Source of all values: a machine-learned model estimating the named method's output, not calculations or measurements. Some random noise has been added.

With exchange and correlation described by ML-predicted r2SCAN, the best-site segregation energy (interface minus semiconductor interior) for one B atom in an interstitial position at the plane of contact between Hf2Si and SiGe(001) (remark: an idealized interface) is about -3.8 eV.
The segregation energy (best interface site versus semiconductor bulk, negative values favour pile-up) obtained with ML-predicted r2SCAN for HfH2 (relaxed from COD 2310961) on Si(001) with In substituting for Si at the interface (remark: an idealized interface) is -1.4 eV.
Question: For substitutional Mg on the Ge site at the interface between Li and Ge(110) (remark: an idealized interface), what is the interface segregation energy in ML-predicted r2SCAN? Answer: -1.6 eV.
The value we adopt for the ML-predicted r2SCAN interface segregation energy (referenced to the dopant inside the semiconductor, negative if the best interface site attracts it) of the Sb_Si substitutional defect at the interface of Si(111) with an overlayer of Sc5Si3 (remark: an idealized interface) is about -1.7 eV.
For Ta at an interstitial site where Nb3Ge meets Si(001) (remark: an idealized interface), the best-site segregation energy (interface minus semiconductor interior) at the ML-predicted r2SCAN level of theory is -2.2 eV.
Estimated dopant segregation energy (best interface site relative to the semiconductor interior, negative if the interface is preferred) for Ni at an interstitial site located at the Si(001)/amorphous SnO2 boundary (remark: an idealized interface; a learned potential made the glass) (ML-predicted r2SCAN): -0.06 eV.
The ML-predicted r2SCAN prediction for the dopant segregation energy of Al at a site normally held by Si at the Ni3Ge/Si(111) interface (remark: an idealized interface) is -1.4 eV.
For Se at a site normally held by Si in the interfacial region of ErAu/Si(111) (remark: an idealized interface), the segregation energy (final minus initial energy as the dopant leaves the semiconductor interior for the best interface site) at the ML-predicted r2SCAN level of theory is about -4.0 eV.
Entry for substitutional Te in the interfacial region of ScSi/Ge(001) (remark: an idealized interface): ML-predicted r2SCAN best-site segregation energy = -3.0 eV.
ML-predicted r2SCAN | Be on a host lattice site in the interfacial region of amorphous La2O3/Ge(001) (remark: an idealized interface; a learned potential made the glass) | segregation energy (minimum dopant energy over interface sites minus its energy within the semiconductor) | -2.1 eV
The value we adopt for the ML-predicted r2SCAN solute segregation energy (energy with the dopant at its preferred interface site less that with it in the semiconductor) of one Li atom in an interstitial position where amorphous HfO2 meets Ge(001) (remark: an idealized interface; a learned potential made the glass) is -2.5 eV.
Note on a single Ti interstitial at the plane of contact between Nb3Au2 and Ge(001) (remark: an idealized interface): bulk-to-interface transfer energy (dopant energy at the best interface site minus that in the semiconductor) with ML-predicted r2SCAN is -2.3 eV.
In the case of an extra B atom between lattice sites at the interface between PdSi and Si(110) (remark: an idealized interface), the segregation energy (minimum dopant energy over interface sites minus its energy within the semiconductor) from ML-predicted r2SCAN is -3.2 eV.
With ML-predicted r2SCAN, the segregation energy (final minus initial energy as the dopant leaves the semiconductor interior for the best interface site) for the TiAl/Si(001) heterointerface hosting an interstitial H atom (remark: an idealized interface) is -1.2 eV.
Entry for substitutional P at the ScGa2/Si(001) interface (remark: an idealized interface): ML-predicted r2SCAN solute segregation energy (energy with the dopant at its preferred interface site less that with it in the semiconductor) = -0.63 eV.
The entry for Bi on a host lattice site at an interface site in the OsO2/SiGe(001) stack (remark: an idealized interface) records the ML-predicted r2SCAN segregation energy as -1.0 eV.
The ML-predicted r2SCAN result for the interface segregation energy (lowest-energy interface site minus semiconductor bulk site) of an interstitial O atom at the SiGe(001) face beneath a layer of amorphous Hf0.7Al0.3O1.59N0.18 (remark: an idealized interface; a learned potential made the glass) is about -0.69 eV.
